compound & space group & system & theory & remark & result \\
\hline
LiYTe2 & P2/m & Y vacancy & ML-r²SCAN with HSE06 band edges & further charges may be stable & trap level E$_{t}$ − E$_{v}$ (0/−) 0.3 eV \\
K$_{2}$Pu$_{3}$O$_{6}$ & C2/m & - & ML-r²SCAN+U & - & average linear thermal expansion coefficient at 300 K 12 10⁻⁶/K \\
Fm$\bar{3}$m NbN(100)/P2$_{1}$2$_{1}$2$_{1}$ Ag$_{2}$GeO$_{3}$(011) interface & - & - & ML-r²SCAN+rVV10 with HSE06 band edges & this method failed a lab check & Schottky barrier Φ$_{n}$ -0.1 eV \\
β-Al1.25Ga0.75O3/β-Al0.5Ga1.5O3 on β-Al1.5In0.25Ga0.25O3(001) & - & - & an ML model of a dielectric-dependent hybrid with spin–orbit coupling & this method failed a lab check & conduction band step from β-Al$_{1.25}$Ga$_{0.75}$O$_{3}$ to β-Al$_{0.5}$Ga$_{1.5}$O$_{3}$ -0.8 eV \\
Ba2Mg3H10 & C2/m & - & ML-r²SCAN+rVV10 & - & predicted electronic band gap 3.4 eV \\
Sr2HgSe2 & P4/nmm & (001) surface & ML-r²SCAN+rVV10 & - & ionisation energy 5.1 eV \\
Sr$_{9}$Nd$_{6}$Sc$_{6}$Re$_{4}$O$_{35}$ & Immm & - & ML-DFT (r2SCAN) & - & shear modulus μ 83 GPa \\
Fm$\bar{3}$m MgO(100) on Pnma LaYO$_{3}$(110) & - & - & ML-r²SCAN+rVV10 with HSE06 band edges & - & valence band step from LaYO$_{3}$ to MgO -0.3 eV \\
Y$_{5}$RuPd$_{4}$ & P4/mmm & - & ML-DFT (r2SCAN) & - & E$_{f}$ -0.8 eV per atom \\
film of crystalline Hf$_{3}$W on HfO$_{2}$ & - & - & ML-DFT (r2SCAN) & a learned potential made the glass; this method failed a lab check & Φ$_{m}$,eff 3.6 eV \\
In$_{0.1875}$Al$_{0.6875}$Ga$_{0.125}$As$_{0.375}$P$_{0.625}$/Ga$_{0.75}$In$_{0.25}$As interface, (110) orientation, at the in-plane lattice constant of ZnS$_{0.5}$Se$_{0.5}$ & - & - & ML-HSE06 with spin–orbit coupling & this method failed a lab check & valence band step from In$_{0.25}$Ga$_{0.75}$As to In$_{0.1875}$Al$_{0.6875}$Ga$_{0.125}$As$_{0.375}$P$_{0.625}$ -0.9 eV \\
BeCo$_{7}$Ni$_{7}$W & C2/m & - & ML-DFT (r2SCAN) & - & predicted electronic band gap 0.0 eV \\
Ta$_{34}$Sb$_{16}$Se$_{50}$ glass & - & - & ML-r²SCAN+rVV10 & a learned potential made the glass & tensile modulus 50 GPa \\
Rh2Pt4Sb & C2/m & (131) surface & ML-DFT (r2SCAN) & - & surface energy 1.4 J/m² \\
Lu$_{0.6}$Nd$_{0.4}$O$_{1.5}$ gate dielectric on GaN & - & - & ML-r²SCAN with hybrid band edges & a learned potential made the glass; this method failed a lab check; 4f levels left out & conduction-edge offset (Lu$_{0.6}$Nd$_{0.4}$O$_{1.5}$ minus GaN) 1.4 eV \\
YRh$_{2}$O$_{4}$Cl & P4/mmm & - & ML-DFT (r2SCAN) & - & hole effective mass 2.1 m_0 \\